Machine-learning estimates, not calculations

anatase TiO2 in I41/amd, Nb_Ti-S_O pair; ML-predicted HSE06 (remark: shallow levels aren't counted); position of the +8/+7 level above the VBM 0.49 eV
diamond cubic Si in Fd-3m, nearest-neighbour configuration of the Na_Si substitutional defect and one C atom in place of a host Si atom; ML-predicted HSE06; complex binding energy with E_F at the valence band's top 1.09 eV
hexagonal GaN, nearest-neighbor pair of a hydrogen atom at an interstitial site and hafnium substituting for gallium; surrogate HSE06; complex binding energy, Hf_Ga(+1) + H_i(-1) → Hf_Ga–H_i(0) 1.19 eV
rutile SnO2 in P42/mnm, Si-on-Sn substitution next to interstitial Ni; ML-predicted HSE06 (remark: shallow levels aren't counted); thermodynamic charge transition level (+3/+2) from the valence band 0.08 eV